At the ML-r2SCAN+rVV10 level, a (1 0 0)-oriented surface of OsS36W17 [Amm2] shows a surface energy σ of 0.20 J/m².
At the ML-DFT (r2SCAN) level, a (1 0 1)-oriented surface of Au11Sn6 [C222] shows a work function Φ of 4.60 eV.
At the ML-hybrid DFT (HSE06) level, Be3C7ClN4 [P21] shows an estimated band gap of 0.98 eV.
At the ML-DFT (r2SCAN) level, Tl on top of AlSb(001) shows an interfacial energy of 0.54 J/m².
According to ML-DFT (r2SCAN), a-Ge0.58Hf0.42O0.615N0.923 (remark: a learned potential made the glass) has a zero-frequency dielectric constant of 16.5.
According to ML-DFT (r2SCAN), Bi2La2MoO12Sr2 [P21] has a ΔE_f of -2.52 eV per atom.
According to ML-DFT (r2SCAN), HfO2 with a crystalline Zr3IrC4 overlayer, with 2 interfacial O atoms per nm² (remark: a learned potential made the glass) has a work of adhesion W_ad for rigid separation of 3.48 J/m².
At the ML-hybrid DFT (HSE06) level, As2Ba2Mn [Ibam] shows an estimated band gap of 1.42 eV.
At the ML-r2SCAN+rVV10 level, the Fm-3m Ba2MgWO6(100)/I4/mmm TiGa3(001) interface (remark: this method failed a lab check) shows an interfacial work of separation of 2.11 J/m².
At the ML-r2SCAN+rVV10 level, amorphous In₀.₆₂Ge₀.₂₃Sn₀.₀₈Zn₀.₀₇O₁.₆₂ (remark: a learned potential made the glass) shows an elastic modulus (E) of 101 GPa.
According to ML-DFT (r2SCAN), GaV2 [Fd-3m] has an electrical resistivity at 300 K of 72 μΩ cm.
At the ML-DFT (r2SCAN) level, N2SeSnZr4 [P-6m2] shows an estimated band gap of 0.00 eV.
According to ML-DFT (r2SCAN), the (10-1) surface of Ca2NiN2 [C2/m] has a surface energy σ of 0.76 J/m².
At the ML model of a dielectric-dependent hybrid + spin-orbit coupling level, a SrSnO3/La0.5Bi0.5In0.5Y0.5O3 heterostructure on a (001) Ba0.5Ca0.5HfO3 substrate (remark: this method failed a lab check) shows a barrier height for electrons going from SrSnO3 to La0.5Bi0.5In0.5Y0.5O3 of 1.47 eV.
According to ML-DFT (r2SCAN), a (1 1 0)-oriented surface of GaI2IrO8 [P-421m] has an ionization potential (IP) of 5.95 eV.
According to ML-DFT (r2SCAN), H5LuRu [Cmcm] has an estimated band gap of 1.48 eV.